# Learned estimates of DFT results for materials that may not exist (not simulated directly)

## hexagonal SnPo (space group P6$_{3}$/mmc)
ML-r2SCAN+rVV10 results
E$_{f}$: -0.1 eV atom⁻¹

## monoclinic SrHgSe$_{2}$ (space group P2$_{1}$)
ML-r2SCAN+rVV10, without spin-orbit coupling, averaged at 300 K, over all directions results
average effective mass of holes: 1.1 m_e

## Ag(111) on Li$_{2}$O(111)
ML-r2SCAN+rVV10 results
remark: this method failed a lab check
interfacial work of separation: 0.6 J/m²

## La3ONSe2 (space group C2/m)
ML-r²SCAN results
remark: without LO-TO splitting
highest-frequency Γ mode without LO–TO splitting: 530 cm^-1

## LaHfSe4 (space group C2/m)
ML-HSE results
predicted energy band gap: 0.7 eV

## GaGeSbTe glass (atomic ratio Ga:Ge:Sb:Te = 23:6:31:40)
ML-r2SCAN+rVV10 results
remark: a learned potential made the glass
Young's modulus (Y): 32 GPa

## BaTiO$_{3}$/SrHf$_{0.25}$Sn$_{0.75}$O$_{3}$ heterojunction, pseudomorphic on Ba$_{0.5}$Pb$_{0.5}$TiO$_{3}$(001)
an ML model of a dielectric-dependent hybrid + SOC results
remark: this method failed a lab check
valence-band edge of BaTiO$_{3}$ above that of SrHf$_{0.25}$Sn$_{0.75}$O$_{3}$: 1.0 eV

## tetragonal Hf$_{2}$CuAl$_{3}$Ga$_{2}$ (112) (space group P-4m2)
ML-RPBE results
DFT-RPBE adsorption energy E$_{ads}$ of O: -1.9 eV

## amorphous In3Ge97
ML-r2SCAN+rVV10 results
remark: a learned potential made the glass
ΔE$_{form}$: 0.2 eV atom⁻¹

## rhombohedral Rb$_{3}$K$_{3}$MgBr$_{8}$ (space group R-3m)
ML-r2SCAN+rVV10 results
electron effective mass: 0.4 m_e

## β-AlIn0.25Ga0.75O3/β-Al0.5In0.25Ga1.25O3 on β-AlIn0.25Ga0.75O3(−201)
an ML model of a dielectric-dependent hybrid + SOC results
remark: this method failed a lab check
conduction-band edge of β-Al$_{0.5}$In$_{0.25}$Ga$_{1.25}$O$_{3}$ above that of β-AlIn$_{0.25}$Ga$_{0.75}$O$_{3}$: -0.4 eV

## Fm-3m K$_{2}$O(111)/F-43m AlSb(110) interface
ML-r2SCAN+rVV10 results
remark: this method failed a lab check
interfacial work of separation: 0.3 J/m²

## orthorhombic NbV$_{4}$SiMo$_{2}$ (space group Pnma)
ML-LDA results
predicted energy band gap: 0.0 eV

## rhombohedral Mg$_{3}$ScN$_{3}$ (space group R-3m), for T = 300 K
ML-r²SCAN results
isotopically pure κ$_{ph}$: 11 W/m-K

## orthorhombic TiTa$_{4}$Sb$_{3}$ (space group Pmmn)
ML-r²SCAN results
bulk elastic modulus: 101 GPa

## tetragonal Ag$_{2}$GaBSe$_{4}$ (space group I-4), Si$_{Ga}$ defect
ML-r2SCAN+rVV10 with HSE06 band edges results
remark: further charges may be stable
E(+/0) - E$_{VBM}$: 1.8 eV

## tetragonal Sr$_{2}$RhPd$_{4}$Sn$_{3}$ (space group P-4m2)
ML-r²SCAN results
ħω_p: 3.9 eV

## orthorhombic SrBe$_{2}$CrN$_{4}$ (space group Pmn2$_{1}$)
ML-r²SCAN results
remark: without LO-TO splitting
highest-frequency Γ mode without LO–TO splitting: 971 cm^-1

## Na3AgBe2Bi2O (space group Immm), (130) surface
ML-r²SCAN results
electron work function: 3.5 eV

## monoclinic BiMoO$_{4}$ (space group C2/c)
ML-r²SCAN results
ħω_p: 1.9 eV

## RbTlTiO3 (space group Cmcm), (001) surface
ML-r²SCAN results
ionization potential (IP): 4.7 eV

## MgTe/In$_{0.875}$Al$_{0.125}$Sb heterojunction, pseudomorphic on In$_{0.75}$Ga$_{0.25}$Sb(110)
ML-HSE06 + SOC results
remark: this method failed a lab check
conduction-band edge of In$_{0.875}$Al$_{0.125}$Sb above that of MgTe: -1.1 eV

## tetragonal MgGeN$_{2}$ (space group I-42d)
ML-DD-r2SCANH results
predicted energy band gap: 4.7 eV

## VB2 on InAs(110)
ML-r²SCAN results
interfacial energy γ: 1.7 J/m²